Surrogate-model predictions

θ-alumina in C2/m, (Mnᵢ–Coᵢ) defect complex; ML-predicted HSE06 hybrid DFT (remark: shallow levels aren't counted); charge-state transition level (4+/3+) referenced to the VBM 1.86 eV
zinc blende gallium phosphide in F4̄3m, (V_Ga–F_P) defect complex; ML-estimated HSE06 hybrid DFT (remark: shallow levels aren't counted); charge-state transition level (+/0) referenced to the VBM 0.31 eV
diamond (carbon), (Crᵢ–Ge_C) defect complex; surrogate HSE06 hybrid DFT; binding energy (Ge_C× + Crᵢ• -> (Ge_C-Crᵢ)•, > 0 is attractive) 0.34 eV
rutile SnO2 in P42/mnm, As on O's site next to Nb on Sn's site; ML-estimated HSE06 hybrid DFT; binding energy (As_O••• + Nb_Sn• -> (As_O-Nb_Sn)••••, > 0 is attractive) -0.51 eV
bixbyite yttrium oxide, (V_O–As_Y) defect complex; ML-estimated HSE06 hybrid DFT (remark: shallow levels aren't counted); charge-state transition level (2-/3-) referenced to the VBM 5.03 eV
2H-MoS2 in P63/mmc, Nb on Mo's site next to P on Mo's site; estimated HSE06 hybrid DFT; binding energy (EF at the CBM, > 0 is attractive) -0.38 eV
monoclinic zirconia, (La_Zr–Ag_Zr) defect complex; ML-HSE06 hybrid DFT (remark: shallow levels aren't counted); charge-state transition level (-/2-) referenced to the VBM 1.28 eV
anatase titanium dioxide in I4₁/amd, (Liᵢ–Y_Ti) defect complex; estimated HSE06 hybrid DFT; binding energy (Y_Ti′ + Liᵢ• -> (Y_Ti-Liᵢ)×, > 0 is attractive) 0.04 eV
zinc blende gallium arsenide, (Naᵢ–Cl_As) defect complex; ML-HSE06 hybrid DFT; binding energy (neutral defects, > 0 is attractive) 0.29 eV
diamond-cubic germanium in Fd3̄m, (Zr_Ge–S_Ge) defect complex; ML-estimated HSE06 hybrid DFT; binding energy (S_Ge•• + Zr_Ge× -> (S_Ge-Zr_Ge)••, > 0 is attractive) 0.68 eV
rock salt magnesium oxide in Fm3̄m, migration of the Cl_O–V_O pair, 1+ charge state; surrogate HSE06 hybrid DFT; migration barrier 4.64 eV
zinc blende boron arsenide in F4̄3m, diffusion of interstitial N, neutral charge state; estimated r2SCAN meta-GGA; migration barrier 1.56 eV